ML estimates for materials that may not exist

1. a-Al45Ge23Se23S9: ML-r2SCAN (remark: a learned potential made the glass) static dielectric constant 13.0
2. GaN(10-10)/Er5Ga3 interface: ML-r²SCAN with HSE06 band edges (remark: this method failed a lab check; 4f levels left out) electron barrier 0.78 eV
3. Rb2Li2HfPb2S8 [P21], at 300 K: ML-r2SCAN isotopically pure lattice thermal conductivity 0.67 W/(m K)
4. cubic Ga2ZnS4 [Fd-3m]: ML-r2SCAN static dielectric constant 14.1
5. orthorhombic Cr2BiSrO6 [Pmn2_1]: ML-HSE06 predicted band gap 0.04 eV
6. orthorhombic PtSr3 [Cmcm], (001) face: ML-r2SCAN adsorption energy of F by r2SCAN -3.16 eV
7. amorphous Hf66Al25Ba9 oxide: ML-r²SCAN with HSE06's shift (remark: a learned potential made the glass; this method failed a lab check) predicted Tauc gap 5.61 eV
8. orthorhombic Pt2Zn [Immm], neutral zinc-site vacancy, under zinc-rich conditions: ML-r2SCAN formation energy 1.88 eV
9. tetragonal ZrBaGeO5 [I4/m]: ML-r2SCAN mean lattice thermal conductivity with one isotope of each element at 300 K by the Boltzmann equation in r2SCAN 3.5 W/(m K)
10. cubic LaNi2(110) on rhombohedral InGaZnO4(11-20): ML-r²SCAN+rVV10 (remark: this method failed a lab check) work of separation 2.63 J/m²
11. In0.6875Al0.3125As/In0.3125Ga0.6875As on GaAs(001): ML-HSE06 + SOC (remark: this method failed a lab check) electron barrier from the first layer into the second -0.15 eV
12. cubic Ba3SnO(110)/tetragonal GeO2(110) interface, fit 2: ML-r²SCAN+rVV10 with HSE06 band edges (remark: this method failed a lab check) electron barrier 0.10 eV
13. cubic RhLi [Pm-3m]: ML-r2SCAN plasma frequency 7.83 eV
14. amorphous LaGaO3 on GaN: ML-r²SCAN with hybrid band edges (remark: a learned potential made the glass; this method failed a lab check) electron barrier 1.30 eV
15. I4/mmm TiAl3(112) on F-43m InP(100), fit 2: ML-r²SCAN+rVV10 with HSE06 band edges (remark: this method failed a lab check) electron barrier 0.60 eV
16. MnB4O7 [Cmcm], (110) surface, from the bulk band edges: ML-r2SCAN ionization energy 6.09 eV